Rough figures, taken from calculations and perturbed at random

With approximate HSE06, we obtain for Lu on Hf's site next to Ti on Hf's site in monoclinic HfO2 a -1/-2 level relative to the VBM of 3.86 eV.